These calculated values have been blurred a little, so none is exact

beta-Ga2O3, C_O-Zr_Ga complex / approximate HSE06 / binding energy in the neutral charge state: -0.1 eV
wurtzite AlN, scandium substituting for aluminum beside carbon substituting for nitrogen / approximate HSE06 / binding energy for all-neutral constituents: 0.52 eV
baddeleyite-type HfO2, complex of fluorine replacing an oxygen atom and substitutional lutetium on the hafnium sublattice / approximate HSE06 / binding energy (positive if they attract) (F_O(+1) + Lu_Hf(-1) → F_O–Lu_Hf(0)): 0.63 eV
Al2O3 in R-3c, N migration by the interstitial mechanism, corundum, charge -3 / approximate r2SCAN / rate-limiting migration barrier (in all three dimensions): 2.64 eV
3C-SiC, B_Si-C_Si pair / approximate HSE06 / complex binding energy, B_Si(-1) + C_Si(0) → B_Si–C_Si(-1): 0.02 eV
c-Si, extra Si atom between lattice sites immediately neighbouring the Pt_Si substitutional defect / approximate HSE06 (remark: Pt_Si–Si_i(0) has rearranged away from the named sites) / energy released by the reaction Pt_Si(0) + Si_i(0) → Pt_Si–Si_i(0): 3.83 eV
hafnon, HfSiO4, Al_Si-La_Hf complex / approximate HSE06 (remark: Al_Si–La_Hf can rearrange into a lower defect) / transition level above valence band (-1/-2): 1.14 eV
HfZrO4 in Pc, oxygen vacancy paired with the oxygen vacancy, an ordered alloy / approximate HSE06 / transition level above valence band (-2/-4): 5.45 eV
wurtzite GaN, oxygen atom occupying a nitrogen site paired with a N_i interstitial / approximate HSE06 (remark: O_N–N_i(-2) has rearranged away from the named sites) / 0/-2 level relative to the VBM: 2.82 eV
β-Si3N4, O_N substitutional defect as a nearest neighbour of a single C atom replacing Si / approximate HSE06 (remark: some electrons of C_Si–O_N(-3) may be the host's own) / ε(-2/-3) referenced to the valence band edge: 5.66 eV
bixbyite In2O3, complex of substitutional Mg on the In sublattice and substitutional N on the O sublattice / approximate HSE06 (remark: at or just beyond a band edge in HSE06) / -1/-2 level relative to the VBM: 2.28 eV